1. cubic Cu3VS4(110) with a face-centered cubic Pt(100) overlayer: ML-r2SCAN+rVV10 (remark: this method failed a lab check) work of separation per unit area 2.1 J/m²
2. cubic CaO(100) with an orthorhombic AuSn4(001) overlayer: ML-r2SCAN+rVV10 (remark: this method failed a lab check) work of separation per unit area 0.6 J/m²
3. tetragonal Ba2HfS4(001) with an orthorhombic ZnSiN2(010) overlayer: ML-r2SCAN+rVV10 (remark: this method failed a lab check) work of separation per unit area 1.0 J/m²
4. tetragonal AgGaS2(110) with an orthorhombic K2S3(100) overlayer: ML-r2SCAN+rVV10 (remark: this method failed a lab check) work of separation per unit area 0.6 J/m²
5. orthorhombic LaRh(001) with a cubic Ca(111) overlayer, lattice match 4: ML-r2SCAN+rVV10 (remark: this method failed a lab check) work of separation per unit area 1.7 J/m²
6. rhombohedral NaYS2(0001) with a rhombohedral Sb(0001) overlayer: ML-r2SCAN+rVV10 (remark: this method failed a lab check) work of separation per unit area 0.3 J/m²
7. tetragonal Sr2ZnN2(001) with a cubic CsCl(110) overlayer: ML-r2SCAN+rVV10 (remark: this method failed a lab check) work of separation per unit area 0.4 J/m²
8. orthorhombic ZnSiN2(120) with a hexagonal WN(10-10) overlayer: ML-r2SCAN+rVV10 (remark: this method failed a lab check) work of separation per unit area 1.7 J/m²
9. hexagonal CdSe(0001)A with an InSe(0001) (P-6m2) overlayer: ML-r2SCAN+rVV10 (remark: this method failed a lab check) work of separation per unit area 0.3 J/m²
10. R-3m KLaO2(10-14) on P21/c TaON(100), fit 2: ML-r2SCAN+rVV10 (remark: this method failed a lab check) work of separation per unit area 0.9 J/m²
11. cubic GeTe(110) with a P-Ti3AlC(100) overlayer: ML-r2SCAN+rVV10 (remark: this method failed a lab check) work of separation per unit area 1.9 J/m²
12. Pmn21 Ag3PS4(100) on C2/c CaAl4O7(11-1): ML-r2SCAN+rVV10 (remark: this method failed a lab check) work of separation per unit area 0.8 J/m²